Machine-learning estimates, not calculations

monoclinic Ga2O3, Hf on the Ga sublattice as a nearest neighbour of interstitial C by ML-HSE06 => neutral complex dissociation energy 0.21 eV
wurtzite BeO, Fe in place of one Be atom next to a N atom at an interstitial site by ML-HSE06 => binding energy (positive if they attract) (Fe_Be(0) + N_i(-1) → Fe_Be–N_i(-1)) 0.97 eV
zircon-type HfSiO4, single W atom replacing Hf immediately neighbouring an extra N atom between lattice sites by ML-predicted HSE06 => complex binding energy for total charge +1 1.96 eV
beta-Si3N4, Ti occupying one Si site paired with the Sn_Si substitutional defect at nearest-neighbour distance by estimated HSE06 => charge-conserving binding energy for Sn_Si(-2) + Ti_Si(-1) → Sn_Si–Ti_Si(-3) -0.58 eV
zinc-blende GaAs, As_Ga-Ni_Ga complex by surrogate HSE06 => binding energy for all-neutral constituents 0.96 eV
alpha-Al2O3 (R-3c), extra Cr atom between lattice sites paired with the Y-on-Al substitution at nearest-neighbour distance by ML-HSE06 => equilibrium binding energy at the valence band's top -0.16 eV
bulk hexagonal BN, C_N-Y_B complex by ML-predicted HSE06 => complex binding energy for total charge +3 1.28 eV
zinc-blende SiGe (F-43m), V_Ge vacancy next to a K_i interstitial, an ordered alloy by surrogate HSE06 => binding energy for all-neutral constituents 1.72 eV